Surrogate-model predictions

Crystal & Method & Remark & Result \\
\hline
CrB-type nickel monoboride (010)/NaCl-type gadolinium antimonide (100) interface & surrogate r2SCAN+rVV10 & - & ideal work of separation (W$_{sep}$) 1.79 J/m2 \\
α-Al(100)/cubic ScPt$_{3}$(110) interface & surrogate r2SCAN+rVV10 & - & ideal work of separation (W$_{sep}$) 4.91 J/m2 \\
cubic LaPd$_{3}$(111)/antifluorite dirhodium phosphide (111) interface & surrogate r2SCAN+rVV10 & - & ideal work of separation (W$_{sep}$) 2.48 J/m2 \\
Sr(111) on Y2Si2O7(111) (thortveitite structure) & surrogate r2SCAN+rVV10 & this method failed a lab check: a work of adhesion's change between two substrates & separation work 0.94 J/m2 \\
P4/mmm K2PdCl4(001) on P-3m1 SrMg2N2(10-11) & surrogate r2SCAN+rVV10 & - & ideal work of separation (W$_{sep}$) 0.65 J/m2 \\
orthorhombic YGe$_{3}$(021)/tetragonal zirconium monosulfide (001) interface & surrogate r2SCAN+rVV10 & - & ideal work of separation (W$_{sep}$) 0.76 J/m2 \\
Au(111) on IrO2(100) (rutile structure) & surrogate r2SCAN+rVV10 & this method has passed no lab check, and failed one on pairs that react & separation work 1.6 J/m2 \\
ruthenium(0001) coating on MnP-type nickel germanide (210) & surrogate r2SCAN+rVV10 & this method has passed no lab check, and failed one on pairs that react & separation work 3.43 J/m2 \\
tetragonal magnesium silicon arsenide (110)/tetragonal calcium peroxide (001) interface & surrogate r2SCAN+rVV10 & - & ideal work of separation (W$_{sep}$) 2.24 J/m2 \\
NaCl-type protactinium nitride (111)/monoclinic Pt$_{3}$Si(110) interface & surrogate r2SCAN+rVV10 & - & ideal work of separation (W$_{sep}$) 5.03 J/m2 \\
C2/m Ni3Sn4(100) on Fd-3m Si(100) & surrogate r2SCAN+rVV10 & this method failed a lab check: work of separation & ideal work of separation (W$_{sep}$) 3.11 J/m2 \\
C2/m Pt3Si(110) on P-3m1 BaMg2Sb2(0001) & surrogate r2SCAN+rVV10 & this method failed a lab check: work of separation & ideal work of separation (W$_{sep}$) 1.92 J/m2 \\
orthorhombic FeAl$_{6}$(100)/cubic PdCu$_{3}$(110) interface & surrogate r2SCAN+rVV10 & - & ideal work of separation (W$_{sep}$) 3.99 J/m2 \\
cubic lanthanum monoselenide (100)/CuAu-type NbIr(110) interface & surrogate r2SCAN+rVV10 & - & ideal work of separation (W$_{sep}$) 2.31 J/m2 \\
orthorhombic cesium peroxide (011)/orthorhombic cadmium diphosphide (100) interface & surrogate r2SCAN+rVV10 & - & ideal work of separation (W$_{sep}$) 0.27 J/m2 \\
Pnma IrSi(011) on P4/mmm MnAl(001) & surrogate r2SCAN+rVV10 & - & ideal work of separation (W$_{sep}$) 3.49 J/m2 \\
cubic YbHg(111)/trigonal lanthanum oxyselenide (0001) interface & surrogate r2SCAN+rVV10 & this method failed a lab check: work of separation & ideal work of separation (W$_{sep}$) 0.87 J/m2 \\
tetragonal dizirconium silicide (101)/tetragonal gold(I) iodide (001) interface & surrogate r2SCAN+rVV10 & this method failed a lab check: work of separation & ideal work of separation (W$_{sep}$) 1.4 J/m2 \\
Fm-3m Pd(110) on Immm LiC(011) & surrogate r2SCAN+rVV10 & this method failed a lab check: work of separation & ideal work of separation (W$_{sep}$) 2.01 J/m2 \\
tetragonal diplatinum silicide (112)/B2 YbIn(100) interface & surrogate r2SCAN+rVV10 & - & ideal work of separation (W$_{sep}$) 3.11 J/m2 \\
cubic zirconium carbide (100)/silica(100) (P4$_{1}$2$_{1}$2) interface & surrogate r2SCAN+rVV10 & this method failed a lab check: work of separation & ideal work of separation (W$_{sep}$) 2.1 J/m2 \\
Fm-3m PbF2(111) on F-43m GaSb(111)B & surrogate r2SCAN+rVV10 & - & ideal work of separation (W$_{sep}$) 0.42 J/m2 \\
CrSi2-type tantalum digermanide (10-11)/CsCl-type TbMg(111) interface & surrogate r2SCAN+rVV10 & - & ideal work of separation (W$_{sep}$) 2.79 J/m2 \\
tetragonal VNi$_{3}$(101)/trigonal AgScSe$_{2}$(0001) interface & surrogate r2SCAN+rVV10 & this method failed a lab check: work of separation & ideal work of separation (W$_{sep}$) 2.18 J/m2 \\
P4/mmm PdHg(101) on Cmcm TiSi2(021) & surrogate r2SCAN+rVV10 & - & ideal work of separation (W$_{sep}$) 2.21 J/m2 \\
Pb(001) on Ca-ended CaSnO3(010) (orthorhombic perovskite structure) & surrogate r2SCAN+rVV10 & this method failed a lab check: a work of adhesion's change between two substrates & separation work 0.45 J/m2 \\
P213 CoSi(100) on P-6m2 WC(10-10) & surrogate r2SCAN+rVV10 & - & ideal work of separation (W$_{sep}$) 4.05 J/m2 \\
orthorhombic V$_{6}$Si$_{5}$(010)/CsCl-type HoMg(100) interface & surrogate r2SCAN+rVV10 & - & ideal work of separation (W$_{sep}$) 3.2 J/m2 \\
B2 thorium monotelluride (110)/C49 zirconium disilicide (021) interface & surrogate r2SCAN+rVV10 & - & ideal work of separation (W$_{sep}$) 2.04 J/m2 \\
L21 Co$_{2}$FeGa(111)/tetragonal dinickel boride (110) interface & surrogate r2SCAN+rVV10 & - & ideal work of separation (W$_{sep}$) 6.11 J/m2 \\
body-centered cubic niobium(100)/orthorhombic Ru$_{2}$Si(001) interface & surrogate r2SCAN+rVV10 & - & ideal work of separation (W$_{sep}$) 4.94 J/m2 \\
Pm-3m HfRu(110) on Fm-3m CeO2(111) & surrogate r2SCAN+rVV10 & this method failed a lab check: work of separation & ideal work of separation (W$_{sep}$) 2.57 J/m2 \\